Output of a DFT surrogate for materials that may not exist (not first-principles results):

With ML-r2SCAN with HSE06 band edges, we obtain for a Pb_i center in PbTeO3 (#62) (in the growth limit that most favours this defect) (remark: further charges may be stable) a midgap formation energy of 3.19 eV.

With ML-r2SCAN with HSE06 band edges, we obtain for interstitial O in SrTeO4 (Pbcn) (remark: further charges may be stable) a charge-state transition level (-1/0) referenced to the VBM of 2.90 eV.

Calculations on hexagonal La (0001) grown on Rh2P (110) with ML-r2SCAN+rVV10 (remark: this method failed a lab check) yield an ideal work of separation of 3.40 J/m².

Calculations on glassy Ti0.46Ni0.28H0.26 (density 2.004 g/cm³) with ML-r2SCAN (remark: a learned potential made the glass) yield a static relative permittivity ε_r of 16.0.

Calculations on the (10-11) surface of Gd16Bi15AlO48 (R3) with ML-r2SCAN+rVV10 yield a surface energy of 0.96 J/m².

Calculations on amorphous Ta0.9Hf0.1O2.45 on monolayer MoSe2 with ML-r2SCAN with hybrid band edges (remark: a learned potential made the glass; this method failed a lab check) yield a conduction band discontinuity (Ta0.9Hf0.1O2.45 relative to MoSe2) of 0.71 eV.

With ML-r2SCAN, we obtain for K2NaAsO4 (#11) an electronic part of the relative permittivity at the r²SCAN level of 2.47.

Calculations on VLa4C5 (#71) with ML-HSE06 yield a predicted energy band gap of 0.00 eV.